Estimates, from a fitted model

For each compound: ML-estimated band gap [electron volts]; ML-estimated total thermal conductivity [W/(m K)]; ML-estimated volume per atom [Å³]; ML-estimated highest optical phonon frequency [cm⁻¹]
Dy0.23Er0.77AsO4 | 5.50 6.5 13.04 900
CuY2Ge3O10 | 3.40 3.8 13.17 910
NaInZnTe3 | 1.66 0.74 31.5 210
Ga2OSe3Zn | 2.69 2.4 21.4 520
Ag2BeGeS4 | 2.89 0.8 19.56 540
AlTeBi3O9 | 3.01 1.4 13.50 810
In0.98Ga0.02As | 0.42 14 27.8 230
Na0.15Cd2In3Cu2.85S8 [F-43m] | 1.71 2.3 22.3 340
Zn0.3Ga0.5P0.7S0.5 | 1.77 4.3 19.80 410
PrNa0.8Rb0.2TeS | 2.43 1.3 30.0 230
CeCl0.9Br0.1O | 3.18 2.3 19.34 430
Ce3Si1.99Ge0.01S8I | 2.65 1.0 24.2 580
Cs2Mg3Si2Se8 | 3.33 0.77 29.5 480
Zn5GaInSe8 | 2.25 3.1 23.9 260
TaYNi2O6 | 3.08 3.9 11.10 780
Cr2MnSe2O2 | 1.48 3.2 15.59 510
In0.1Ga1.9O3 [R-3c] | 4.90 8 10.08 740
NiAlB14 | 1.56 42 7.66 1100
LiGa0.75In0.25Te2 | 1.86 2.6 29.8 350
RbZnAs | 1.16 3.2 28.3 230
AgI0.3Cl0.7 | 2.65 0.27 24.6 160
N1.96P0.04 | 6.58 1.6 19.13 2600
Sr0.75Eu0.25Se | 2.48 2.7 30.3 150
CrAgP2S5.64Se0.36 | 1.29 1.4 20.5 640